Bi2OS2 (R3m, #160)
functional: ML-r2SCAN+rVV10 and r2SCAN
frequency of the most intense IR-active phonon: 144 cm-1

Ca2Be6Zn3Te10S (C2/m, #12), at T = 300 K
functional: ML-r2SCAN+rVV10
90% quantile of the κL-weighted phonon frequency distribution: 102 cm-1

SrCdHf6 (P4/mmm, #123)
functional: ML-r2SCAN
Young's modulus of elasticity: 104 GPa

BaSrFeIO3 (I-4m2, #119)
functional: ML-r2SCAN+U
phonon free energy Fph(100 K): 38.1 meV atom⁻¹

Pr3O6Ga2 (Im-3m)
functional: ML-r2SCAN
ρ·λ: 49.0 ×10⁻¹⁶ Ω m²

Hf21In14BIr2 (P42/mnm)
functional: ML-r2SCAN
imaginary part of the dielectric constant due to interband transitions at 5 eV: 9.8

La4AsTeSe2 (P2/m, #10)
functional: ML-r2SCAN+rVV10
smallest principal value of unscreened ħω_p: 3.17 eV

ordered Sr0.5Ca0.5Fe2O4 (F-43m, #216)
functional: ML-r2SCAN+U
d(log moment)/d(log volume): 0.10

Ti3Ga10N3 (P-6m2, #187)
functional: ML-r2SCAN
maximum ρλ over the transport axes: 45.4 ×10⁻¹⁶ Ω m²

Ba2Pd (C2/m, #12)
functional: ML-r2SCAN+rVV10
rms Fermi velocity ⟨v_F²⟩^(1/2): 3.70 ×10⁵ m/s

ZnPbAs14 (Pnma, #62)
functional: ML-r2SCAN with spin–orbit coupling
VB spin-splitting coefficient α: 0.0000 eV Å

Hf2NbZn3 (P4/mmm, #123)
functional: ML-r2SCAN
ρ·λ: 27.6 ×10⁻¹⁶ Ω m²

NbRh12Ga3 (P4/mmm)
functional: ML-r2SCAN
figure of merit ρλ along the optimal transport axis: 8.8 ×10⁻¹⁶ Ω m²

CaThV2O8 (I-4m2, #119)
functional: ML-r2SCAN
effective hole mass parallel to the ab plane: 3.9 mₑ

Ni3Si (I4/mmm, #139)
functional: ML-r2SCAN
smallest principal value of unscreened ħω_p: 4.35 eV

K3SbS3 (P213, #198), at T = 300 K
functional: ML-r2SCAN+rVV10
phonon thermal conductivity for a grain size of 100 nm: 0.48 W/mK